At the ML-r2SCAN level, ordered Y₂Al₀.₇₅Ga₀.₂₅Rh [R3m] shows an interband imaginary permittivity ε″ at 0.75 eV of 45.4.

According to ML-r2SCAN, Fe₆H [P4/mmm] has an interband imaginary permittivity ε″ at 0.75 eV of 37.9.

At the ML-r2SCAN level, Hf₄RhHg [P4/mmm] shows an interband imaginary permittivity ε″ at 0.75 eV of 35.7.

At the ML-r2SCAN level, AuSn₅Ge [Pm] shows an interband imaginary permittivity ε″ at 0.75 eV of 81.

According to ML-r2SCAN, La₅C₄Ni [R3̄m] has an interband imaginary permittivity ε″ at 0.75 eV of 19.2.

According to ML-r2SCAN, CoMn6Hf6 [P6/mmm] has an interband imaginary permittivity ε″ at 0.75 eV of 50.1.

According to ML-r2SCAN, Sc4Pt2NiAu [R-3m] has an interband imaginary permittivity ε″ at 0.75 eV of 23.6.

At the ML-r2SCAN level, Mn₈Pt₅W [Cm] shows an interband imaginary permittivity ε″ at 0.75 eV of 38.8.

At the ML-r2SCAN level, MoMnGa₈ [Pm3̄m] shows an interband imaginary permittivity ε″ at 0.75 eV of 16.8.

At the ML-r2SCAN level, Ti5Ge4O [R-3m] shows an interband imaginary permittivity ε″ at 0.75 eV of 41.1.

According to ML-r2SCAN, Zr₅Rh [C2/m] has an interband imaginary permittivity ε″ at 0.75 eV of 63.

At the ML-r2SCAN+rVV10 level, La₄PtSn₃ [Cmmm] shows an interband imaginary permittivity ε″ at 0.75 eV of 33.0.

According to ML-r2SCAN, HfRuNi2 [Amm2] has an interband imaginary permittivity ε″ at 0.75 eV of 52.

According to ML-r2SCAN, V₃Al₂ [P4₂/mnm] has an interband imaginary permittivity ε″ at 0.75 eV of 43.7.

At the ML-r2SCAN level, Ca₂Rh₉Zn₃ [Amm2] shows an interband imaginary permittivity ε″ at 0.75 eV of 71.

According to ML-r2SCAN, LiLaPd₆B [P4/nmm] has an interband imaginary permittivity ε″ at 0.75 eV of 17.4.

At the ML-r2SCAN level, Ba10Ca3La3Mg3In8 [P3m1] shows an interband imaginary permittivity ε″ at 0.75 eV of 31.9.

According to ML-r2SCAN, BaSn₂Al₄ [Cmmm] has an interband imaginary permittivity ε″ at 0.75 eV of 45.5.

According to ML-r2SCAN, Li₂CuSn [P6₃/mmc] has an interband imaginary permittivity ε″ at 0.75 eV of 12.2.

According to ML-r2SCAN, Ca₂Ga₃Si₂ [C2/m] has an interband imaginary permittivity ε″ at 0.75 eV of 33.8.

At the ML-r2SCAN level, Ba₂Sn₃ [P6₃/mmc] shows an interband imaginary permittivity ε″ at 0.75 eV of 20.1.

At the ML-r2SCAN level, Ca₆AuIn₂ [P6̄2m] shows an interband imaginary permittivity ε″ at 0.75 eV of 39.5.

According to ML-r2SCAN, TiPtRhZn [I4̄m2] has an interband imaginary permittivity ε″ at 0.75 eV of 16.0.

According to ML-r2SCAN+rVV10, Sc₆NiSe₂S₃ [C2/m] has an interband imaginary permittivity ε″ at 0.75 eV of 37.3.

According to ML-r2SCAN, V₄Al₂Fe₃ [P3̄m1] has an interband imaginary permittivity ε″ at 0.75 eV of 44.7.

According to ML-r2SCAN+rVV10, SrAuCl [Cmcm] has an interband imaginary permittivity ε″ at 0.75 eV of 0.73.

At the ML-r2SCAN level, MgPdIr₂ [Cmcm] shows an interband imaginary permittivity ε″ at 0.75 eV of 67.

According to ML-r2SCAN, ZrNiSiAl [P3̄m1] has an interband imaginary permittivity ε″ at 0.75 eV of 28.2.

At the ML-r2SCAN level, Hf₄VRh [P4/mmm] shows an interband imaginary permittivity ε″ at 0.75 eV of 47.5.

At the ML-r2SCAN level, As₂Au₄InGe₃ [P4̄m2] shows an interband imaginary permittivity ε″ at 0.75 eV of 53.

According to ML-r2SCAN+rVV10, BaGa₂SnPt₄ [P4/mmm] has an interband imaginary permittivity ε″ at 0.75 eV of 34.6.

According to ML-r2SCAN, Ca2Pd2ZnRh [Ibam] has an interband imaginary permittivity ε″ at 0.75 eV of 39.5.